Estimates, from a fitted model

For each compound: ML-estimated Debye temperature [kelvin]; ML-estimated bulk modulus [GPa]; ML-estimated atomic volume [Å^3]
BaFeYP2O7 = 412 84 13.56
NbCoAs2 = 389 150 15.30
Sc2Rh5InB2 = 399 206 13.66
CoNi2Te2 = 220 59 17.41
Cs8Nb6O19 = 216 34.5 20.9
CaFe2Se2O (space group Pmmn, orthorhombic) = 259 52 19.39
Mn1.91Co0.09GeN = 434 119 11.93
ZrTiTa (space group Im-3m) = 183 114 19.69
B6Sb2Ru21 = 381 283 12.53
F2 = 157 4.01 15.15
SrDyCo2P3 = 370 94 17.78
Y0.8Tm0.2 = 216 41.4 32.3
RbSe2 = 144 13.8 33.9
BaAl2Pd5 = 267 104 17.39
Bi3Te3O2 = 151 54 25.9
K3Al2Tl4F13 = 229 34.3 17.27